Machine-learning estimates, not calculations

We ran estimated r2SCAN+rVV10 on a HfMo$_{2}$ (111) [Fd$\bar{3}$m]/Ti$_{2}$GaC (0001) [P6$_{3}$/mmc] stack and found that its work of separation is 5.48 J/m².
We ran estimated r2SCAN+rVV10 on R-3c LaAlO3(01-12) on F-43m ZnS(100) and found that its work of separation is 1.61 J/m².
We ran estimated r2SCAN+rVV10 on a Sr (111) coating on HfN (001) (remark: this method has passed no lab check, and failed one on pairs that react) and found that its work of separation is 1.05 J/m².
We ran estimated r2SCAN+rVV10 on an Ag (110) [Fm$\bar{3}$m]/ScNiBi (100) [F$\bar{4}$3m] stack (remark: this method failed a lab check: work of separation) and found that its work of separation is 1.75 J/m².
When P4/mmm CoPt(100) on P-43m Cu3TaSe4(110) is calculated with estimated r2SCAN+rVV10 (remark: this method failed a lab check: work of separation), the work of separation is 1.73 J/m².
When a Cu$_{3}$Ge (001) [Pmmn]/NdPO$_{4}$ (010) [P2$_{1}$/c] stack is calculated with estimated r2SCAN+rVV10 (remark: this method failed a lab check: work of separation), the work of separation is 0.56 J/m².
We ran estimated r2SCAN+rVV10 on a LiC (011) [Immm]/ScNiSb (110) [F$\bar{4}$3m] stack and found that its work of separation is 1.04 J/m².
We ran estimated r2SCAN+rVV10 on a LaCu$_{2}$ (10$\bar{1}$1) [P6/mmm]/SrHfO$_{3}$ (001) [Pnma] stack (remark: this method failed a lab check: work of separation) and found that its work of separation is 1.4 J/m².
When a Pd (111) coating on Pd$_{2}$Si (0001) is calculated with estimated r2SCAN+rVV10 (remark: this method has passed no lab check, and failed one on pairs that react), the work of separation is 3.34 J/m².
When I4/mcm Cr5B3(101) on P63/mmc Ta4AlC3(0001) is calculated with estimated r2SCAN+rVV10, the work of separation is 5.56 J/m².
When Pn-3m SiC2N4(111) on I4122 CdAs2(100) is calculated with estimated r2SCAN+rVV10, the work of separation is 0.99 J/m².
When Pm-3n Mo3Si(110) on Fm-3m Rb2Te(110) is calculated with estimated r2SCAN+rVV10 (remark: this method failed a lab check: work of separation), the work of separation is 1.04 J/m².
When P4/mbm Hf3Si2(100) on Fm-3m LaH2(111) is calculated with estimated r2SCAN+rVV10, the work of separation is 1.79 J/m².
We ran estimated r2SCAN+rVV10 on P63/mmc Zr2InN(0001) on I4/mcm Pt3Ge(101) and found that its work of separation is 5.09 J/m².
When Fd-3m TiW(100) [bcc (100)] on Fm-3m KI(100) is calculated with estimated r2SCAN+rVV10 (remark: this method failed a lab check: work of separation), the work of separation is 0.47 J/m².
When P6322 Ni3N(0001) on P63/mcm Zr5Si3(0001) is calculated with estimated r2SCAN+rVV10, the work of separation is 4.37 J/m².
We ran estimated r2SCAN+rVV10 on an Ag$_{2}$BaSnS$_{4}$ (001) [I222]/Zn$_{3}$Mo$_{2}$O$_{9}$ (101) [P2$_{1}$/m] stack and found that its work of separation is 0.54 J/m².
When a NdMg$_{2}$ (111) [Fd$\bar{3}$m]/ZrO$_{2}$ (111) [Fm$\bar{3}$m] stack is calculated with estimated r2SCAN+rVV10 (remark: this method failed a lab check: work of separation), the work of separation is 1.41 J/m².
We ran estimated r2SCAN+rVV10 on a NiSi$_{2}$ (110) [Fm$\bar{3}$m]/PtSn$_{2}$ (111) [Fm$\bar{3}$m] stack and found that its work of separation is 1.27 J/m².
We ran estimated r2SCAN+rVV10 on a CoAl$_{2}$O$_{4}$ (111) [Fd$\bar{3}$m]/ZnO (0001)A [P6$_{3}$mc] stack and found that its work of separation is 1.71 J/m².
When a Pt$_{3}$Si (11$\bar{1}$) [C2/m]/SrCaSi (001) [Pnma] stack is calculated with estimated r2SCAN+rVV10 (remark: this method failed a lab check: work of separation), the work of separation is 2.68 J/m².
When a BaTiO$_{3}$ (110) [P4mm]/Si$_{3}$Ge (112) [P$\bar{4}$m2] [diamond structure (110)] stack is calculated with estimated r2SCAN+rVV10, the work of separation is 1.97 J/m².
We ran estimated r2SCAN+rVV10 on an Al$_{2}$O$_{3}$ (100) [C2/m]/Ba$_{2}$SnO$_{4}$ (001) [I4/mmm] stack and found that its work of separation is 0.68 J/m².
When a KMgF$_{3}$ (100) [Pm$\bar{3}$m]/Sr$_{2}$Si (001) [Pnma] stack is calculated with estimated r2SCAN+rVV10, the work of separation is 0.71 J/m².